A fitted model's guesses for materials that may not exist (not first-principles results).

## Zn₂Ag₁₄Pd₃Au (space group Cmmm)
ML-DFT-r2SCAN results
modulus of hydrostatic compression: 115 GPa

## BaLaMg₄ (space group F4̄3m)
ML-DFT-r2SCAN results
modulus of hydrostatic compression: 29 GPa